Estimated by a model fitted to DFT

According to ML-r²SCAN+rVV10, IrO2(110) on a Fe4N(110) substrate has a work per unit area to separate the interface into two free surfaces of 4 J/m².

According to ML-r²SCAN+rVV10, Pnma Ru2Si(100) on Pnma ZrGe(001) has a work per unit area to separate the interface into two free surfaces of 4.6 J/m².

According to ML-r²SCAN+rVV10, R-3c Ti2O3(01-12) on Fm-3m ZrB12(110) has a work per unit area to separate the interface into two free surfaces of 3 J/m².

At the ML-r²SCAN+rVV10 level, TiRu(100) on a FeNi(001) substrate shows a work per unit area to separate the interface into two free surfaces of 4 J/m².

At the ML-r²SCAN+rVV10 level, MoB2(10-14) on an YGa2(10-11) substrate shows a work per unit area to separate the interface into two free surfaces of 2.8 J/m².

According to ML-r²SCAN+rVV10, YB4(110) on an Al(100) substrate has a work per unit area to separate the interface into two free surfaces of 2.7 J/m².

At the ML-r²SCAN+rVV10 level, the Re(0001)/NiSi2(111) interface (remark: this method has passed no lab check, and failed one on pairs that react) shows a reversible work per unit area to separate the interface into two free surfaces of 4 J/m².

At the ML-r²SCAN+rVV10 level, YZn(111) on a BaMg2Sb2(0001) substrate (remark: this method failed a lab check: work of separation) shows a work per unit area to separate the interface into two free surfaces of 1.9 J/m².

At the ML-r²SCAN+rVV10 level, NaHoS2(0001) on a cubic C(111) substrate shows a work per unit area to separate the interface into two free surfaces of 0.5 J/m².

At the ML-r²SCAN+rVV10 level, LuMg(111) on a hexagonal C(0001) substrate shows a work per unit area to separate the interface into two free surfaces of 1.2 J/m².

At the ML-r²SCAN+rVV10 level, MgAg(111) on a SmSF(001) substrate (remark: this method failed a lab check: work of separation) shows a work per unit area to separate the interface into two free surfaces of 1.1 J/m².

According to ML-r²SCAN+rVV10, I4/mmm Na2HgO2(001) on Pbam Ca2SnO4(101) has a work per unit area to separate the interface into two free surfaces of 0.7 J/m².